Every entry in this file is a machine-learned estimate of what the listed functional would return, not a calculated or measured result. Some random noise has been added.

Within the estimated HSE06 approximation, the pair binding energy for neutral defects (energy cost of separating the pair) for bromine on the germanium site paired with cadmium on the germanium site (BrGe–CdGe) in zinc-blende GeSi (F4̄3m, cubic, modeled as an ordered alloy) takes the value 1.7 eV.
The estimated HSE06 number for the pairing energy (neutral pair from neutral constituents, energy cost of separating the pair) of the Li-Cr pair (Li(i)–Cr(Si)) in Si is 1.59 eV.
Within estimated HSE06, the incremental binding energy (separate cluster and interstitial minus the combined complex, all neutral) for interstitial Cl added to a complex of one vacancy and three In on adjoining lattice sites in Ge (germanium) comes to 2.8 eV.
With the estimated HSE06 functional, the cumulative binding energy for a single NSn3V defect in α-Ge (remark: all defects neutral) works out to 3.26 eV.
Turning to the dopant-decorated vacancy AsB2V in diamond cubic silicon (Fd-3m) (remark: all defects neutral), the estimated HSE06 total binding energy amounts to 2.8 eV.
